Surrogate-model predictions

Al(111) deposited on LiAlO2(100)
functional: surrogate r2SCAN+rVV10
remark: this method failed a lab check: a work of adhesion's change between two substrates
interfacial work of separation: 0.41 J/m²

Mo2C(010)/LaZn5(0001) interface
functional: surrogate r2SCAN+rVV10
interfacial work of separation: 3.3 J/m²

BaAg5(0001)/TiB(101) interface
functional: surrogate r2SCAN+rVV10
interfacial work of separation: 2.61 J/m²

CaP(10-10)/SrTiO3(100) interface
functional: surrogate r2SCAN+rVV10
interfacial work of separation: 1.56 J/m²

Ia-3 Pr2O3(110) on Pnma YScO3(001)
functional: surrogate r2SCAN+rVV10
interfacial work of separation: 1.71 J/m²

Cmcm ZrTe5(010) on R-3m CdCl2(0001)
functional: surrogate r2SCAN+rVV10
remark: this method failed a lab check: work of separation
interfacial work of separation: 0.18 J/m²

P-3m1 PdTe2(0001) on Fm-3m ZrB12(111)
functional: surrogate r2SCAN+rVV10
interfacial work of separation: 1.5 J/m²

YTaO4(001)/LiB3O5(210) interface
functional: surrogate r2SCAN+rVV10
interfacial work of separation: 1.33 J/m²

Po(100)/InPS4(100) interface
functional: surrogate r2SCAN+rVV10
remark: this method failed a lab check: work of separation
interfacial work of separation: 0.25 J/m²

YPt2(111)/LaMg3(111) interface
functional: surrogate r2SCAN+rVV10
interfacial work of separation: 3.34 J/m²

Pnnm RuP2(010) on Fm-3m Ba2MgWO6(111)
functional: surrogate r2SCAN+rVV10
interfacial work of separation: 0.66 J/m²

SrCO3(100)/Ca3BN3(110) interface
functional: surrogate r2SCAN+rVV10
interfacial work of separation: 0.93 J/m²

Ir3Si(110)/NbSi2(0001) interface
functional: surrogate r2SCAN+rVV10
interfacial work of separation: 5.56 J/m²

Pnma YCrO3(100) on F-43m SiC(110)
functional: surrogate r2SCAN+rVV10
interfacial work of separation: 3.37 J/m²

LaRu2(100)/CuAl(001) interface
functional: surrogate r2SCAN+rVV10
interfacial work of separation: 3.18 J/m²

B6O(10-11)/Cu2ZnGeSe4(101) interface
functional: surrogate r2SCAN+rVV10
interfacial work of separation: 2.05 J/m²

FePd(001)/NdZn(100) interface
functional: surrogate r2SCAN+rVV10
interfacial work of separation: 3.51 J/m²

TiPtGe(110)/CaIn2P2(10-10) interface
functional: surrogate r2SCAN+rVV10
interfacial work of separation: 1.68 J/m²

FeNi3(110)/NbPd3(101) interface
functional: surrogate r2SCAN+rVV10
interfacial work of separation: 5.3 J/m²

hexagonal Co(0001)/Ni2Ge(101) interface
functional: surrogate r2SCAN+rVV10
interfacial work of separation: 3.68 J/m²

Pt3Ge2(100)/NdNbO4(22-1) interface
functional: surrogate r2SCAN+rVV10
remark: this method failed a lab check: work of separation
interfacial work of separation: 1.24 J/m²

W(110) deposited on HfN(001)
functional: surrogate r2SCAN+rVV10
remark: this method has passed no lab check, and failed one on pairs that react
interfacial work of separation: 3.83 J/m²

Ag(001) deposited on WSi2(110)
functional: surrogate r2SCAN+rVV10
remark: this method has passed no lab check, and failed one on pairs that react
interfacial work of separation: 2.28 J/m²

Nb3B4(001)/RuSi(110) interface
functional: surrogate r2SCAN+rVV10
remark: this method failed a lab check: work of separation
interfacial work of separation: 4.52 J/m²